- Bi2Se2S [R-3m], neutral S-site vacancy (V_S), S-rich: ML-r2SCAN+rVV10 defect formation energy 2.20 eV
- Mg3Ag [Pm-3m], neutral Mg vacancy, Mg-rich: ML-DFT-r2SCAN defect formation energy 0.63 eV
- ScCu2Ag [P-1], neutral Cu vacancy, Cu-rich: ML-DFT-r2SCAN defect formation energy 0.81 eV
- Ir2CuV2Zr6S16 [P6_3/mcm], neutral S-site vacancy (v_S), S-rich: ML-DFT-r2SCAN defect formation energy 2.87 eV
- TiHf2C3 [P-3m1], neutral C-site vacancy (V_C), C-rich: ML-DFT-r2SCAN defect formation energy 0.84 eV
- LiMo4Sc5 [P4/mmm], neutral Sc-site vacancy (V_Sc), Sc-rich: ML-DFT-r2SCAN defect formation energy 2.12 eV
- GaAgTeSe [Cc], neutral Ag-site vacancy (V_Ag), Ag-rich: ML-r2SCAN+rVV10 defect formation energy 0.40 eV
- InAg2La3 [P-3m1], neutral In-site vacancy (V_In), In-rich: ML-DFT-r2SCAN defect formation energy 1.92 eV
- PbP2O7 [P2_1], neutral O-site vacancy (V_O), O-rich: ML-DFT-r2SCAN defect formation energy 2.24 eV
- iron monosilicide (FeSi) [Pm-3m], neutral Fe-site vacancy (V_Fe), Fe-rich: ML-DFT-r2SCAN defect formation energy 0.62 eV
- SnSc2La [Pnma], neutral La-site vacancy (V_La), La-rich: ML-DFT-r2SCAN defect formation energy 2.23 eV
- Fe3Zn2N3 [P6_3/mmc], neutral N-site vacancy (V_N), N-rich: ML-DFT-r2SCAN defect formation energy 0.58 eV